Task: estimate the ML-DFT (r2SCAN) result for the neutral point defect V_Al in Al₄ZrC₄ (space group P3̄m1) (in the aluminum-rich limit).
Answer: E_f 3.93 eV

Q: What does ML-DFT (r2SCAN) give for a neutral N vacancy in BiHf4N3 (space group P63/mmc) (N-rich)?
A: The E_f is 2.91 eV.

Q: What does ML-DFT (r2SCAN) give for the neutral point defect V_Pd in PdNb₅ (space group Cmmm) (in the palladium-rich limit)?
A: The E_f is 2.94 eV.

Task: estimate the ML-DFT (r2SCAN) result for a neutral Hf vacancy in Hf5TaP6 (space group C2/m) (Hf-rich).
Answer: E_f 1.63 eV

Task: estimate the ML-r2SCAN+rVV10 result for a neutral Li vacancy in Li2SiTeS2 (space group Imm2) (Li-rich).
Answer: E_f 3.21 eV

Q: What does ML-DFT (r2SCAN) give for a neutral Cu vacancy in Zn2GaCu2SnTe3Se3 (space group P-1) (Cu-rich)?
A: The E_f is 0.34 eV.

Task: estimate the ML-DFT (r2SCAN) result for the neutral point defect V_Ir in IrCo₃O₇ (space group P1̄) (in the iridium-rich limit).
Answer: E_f 5.49 eV

Q: What does ML-DFT (r2SCAN) give for a neutral N vacancy in MnHf2TaN5 (space group C2/m) (N-rich)?
A: The E_f is 2.82 eV.